Estimated by a model fitted to DFT

* molybdenite (MoS2) (space group P63/mmc), C–Li defect pair (C_{S}–Li_{i}): ML-predicted HSE06 pair binding energy for C_{S}′′ + Li_{i}• → (C_{S}-Li_{i})′ (positive means attraction) 1.71 eV
* bixbyite In2O3 (space group Ia-3), S on O's site next to a vacancy of In: surrogate HSE06 pair binding energy for neutral defects (positive means attraction) 3.33 eV
* alpha-GaN, Lu–W defect pair (Lu_{Ga}–W_{Ga}): surrogate HSE06 pair binding energy for n-type limit, E_F = E_c (positive means attraction) 0.23 eV
* HfZrO4 (space group Pc), Ta on Hf's site next to Ti on Hf's site, an ordered alloy: ML-estimated HSE06 pair binding energy for Ta_{Hf}× + Ti_{Hf}′ → (Ta_{Hf}-Ti_{Hf})′ (positive means attraction) 0.14 eV
* alpha-quartz SiO2 (space group P3221), As on Si's site next to interstitial Fe: ML-estimated HSE06 pair binding energy for As_{Si}• + Fe_{i}× → (As_{Si}-Fe_{i})• (positive means attraction) 1.64 eV
* wurtzite BeO (space group P63mc), Cd on Be's site next to interstitial F: ML-predicted HSE06 pair binding energy for Cd_{Be}′′ + F_{i}′ → (Cd_{Be}-F_{i})′′′ (positive means attraction) 0.27 eV
* HfO2 (space group Pca21), Sc on Hf's site next to Ta on Hf's site: estimated HSE06 pair binding energy for Sc_{Hf}′ + Ta_{Hf}′′′′ → (Sc_{Hf}-Ta_{Hf})′′′′′ (positive means attraction) -0.42 eV
* hafnon (HfSiO4), S incorporated on the O sublattice paired with an interstitial vanadium atom: estimated HSE06 pair binding energy for S_{O}× + vanadium_{i}× → (S_{O}-vanadium_{i})× (positive means attraction) 0.66 eV
* ZB GaAs, Ba–Cu defect pair (Ba_{Ga}–Cu_{Ga}): surrogate HSE06 pair binding energy for E_F = E_v + E_g/2 (positive means attraction) 0.06 eV
* argutite (GeO2), In–Ge defect pair (In_{Ge}–Ge_{i}): ML-predicted HSE06 pair binding energy for In_{Ge}′ + Ge_{i}•• → (In_{Ge}-Ge_{i})• (positive means attraction) 1.14 eV
* diamond cubic Si, Al–Zn defect pair (Al_{Si}–Zn_{Si}): ML-predicted HSE06 pair binding energy for Al_{Si}′ + Zn_{Si}× → (Al_{Si}-Zn_{Si})′ (positive means attraction) 0.89 eV
* 2H-WSe2, Mn–Ti defect pair (Mn_{W}–Ti_{W}): ML-estimated HSE06 pair binding energy for Mn_{W}× + Ti_{W}′ → (Mn_{W}-Ti_{W})′ (positive means attraction) 0.66 eV
* alpha-Al2O3 (space group R-3c), Mn–Zn defect pair (Mn_{Al}–Zn_{Al}): ML-predicted HSE06 pair binding energy for Mn_{Al}•• + Zn_{Al}× → (Mn_{Al}-Zn_{Al})•• (positive means attraction) 0.43 eV
* monoclinic ZrO2 (space group P21/c), Be–vacancy defect pair (Be_{Zr}–V_{O}): ML-predicted HSE06 pair binding energy for Be_{Zr}× + V_{O}•• → (Be_{Zr}-V_{O})•• (positive means attraction) 1.55 eV
* diamond (C), In–Sb defect pair (In_{C}–Sb_{C}): estimated HSE06 pair binding energy for In_{C}′ + Sb_{C}• → (In_{C}-Sb_{C})× (positive means attraction) -0.62 eV
* beta-Ga2O3 (space group C2/m), Li on Ga's site next to a vacancy of Ga: ML-HSE06 pair binding energy for E_F = E_v + E_g/2 (positive means attraction) -0.05 eV
* indium gallium zinc oxide (InGaZnO4) (space group P2/m), Sn–O defect pair (Sn_{Zn}–O_{i}), compositionally ordered alloy: ML-HSE06 pair binding energy for Sn_{Zn}•• + O_{i}× → (Sn_{Zn}-O_{i})•• (positive means attraction) -0.22 eV
* wurtzite ZnO (space group P63mc), O on Zn's site next to P on O's site: ML-HSE06 pair binding energy for O_{Zn}•• + P_{O}• → (O_{Zn}-P_{O})••• (positive means attraction) 2.63 eV
* sinoite (Si2N2O), Mg–C defect pair (Mg_{Si}–C_{i}): estimated HSE06 pair binding energy for Mg_{Si}× + C_{i}• → (Mg_{Si}-C_{i})• (positive means attraction) 2.95 eV
* cassiterite (SnO2), Mo–Sc defect pair (Mo_{Sn}–Sc_{Sn}): estimated HSE06 pair binding energy for n-type limit, E_F = E_c (positive means attraction) 0.55 eV
* 2H-AlN, Zn–N defect pair (Zn_{Al}–N_{i}): ML-HSE06 pair binding energy for Zn_{Al}× + N_{i}• → (Zn_{Al}-N_{i})• (positive means attraction) 1.41 eV
* zinc telluride (ZnTe) (space group F-43m), Si–Y defect pair (Si_{Zn}–Y_{Zn}): ML-predicted HSE06 pair binding energy for neutral defects (positive means attraction) 0.63 eV
* cubic Y2O3 (space group Ia-3), Sr on Y's site next to Te on O's site: ML-HSE06 pair binding energy for Sr_{Y}′ + Te_{O}× → (Sr_{Y}-Te_{O})′ (positive means attraction) 0.31 eV
* zircon (ZrSiO4), Ag–Zr defect pair (Ag_{Si}–Zr_{i}): ML-estimated HSE06 pair binding energy for neutral defects (positive means attraction) 11.31 eV
* anatase TiO2 (space group I41/amd), As–Ge defect pair (As_{O}–Ge_{Ti}): ML-estimated HSE06 pair binding energy for Fermi level at the host's own trapped hole's level (positive means attraction) 0.47 eV
* MgO (space group Fm-3m), Ni on Mg's site next to a vacancy of O: surrogate HSE06 pair binding energy for Ni_{Mg}′′ + V_{O}× → (Ni_{Mg}-V_{O})′′ (positive means attraction) 0.88 eV
* 4H-SiC (space group P63mc), vacancy–Li defect pair (V_{C}–Li_{i}): ML-estimated HSE06 pair binding energy for p-type limit, E_F = E_v (positive means attraction) -0.09 eV
* hexagonal La2O3, Te–vacancy defect pair (Te_{O}–V_{La}): ML-HSE06 pair binding energy for Te_{O}•• + V_{La}′′′ → (Te_{O}-V_{La})′ (positive means attraction) 3.19 eV
* diamond-cubic Ge, Co–Cr defect pair (Co_{i}–Cr_{i}): ML-HSE06 pair binding energy for neutral defects (positive means attraction) 0.47 eV
* zinc-blende ZnSe, Ge–Ta defect pair (Ge_{Zn}–Ta_{Zn}): surrogate HSE06 pair binding energy for Ge_{Zn}•• + Ta_{Zn}• → (Ge_{Zn}-Ta_{Zn})••• (positive means attraction) -0.56 eV
* zinc-blende SiGe (space group F-43m), Al–Si defect pair (Al_{Si}–Si_{i}), compositionally ordered alloy: surrogate HSE06 pair binding energy for Al_{Si}′ + Si_{i}•• → (Al_{Si}-Si_{i})• (positive means attraction) 1.05 eV
* rhombohedral LaAlO3, Mg–Ta defect pair (Mg_{La}–Ta_{La}): ML-estimated HSE06 pair binding energy for Mg_{La}′ + Ta_{La}× → (Mg_{La}-Ta_{La})′ (positive means attraction) 0.18 eV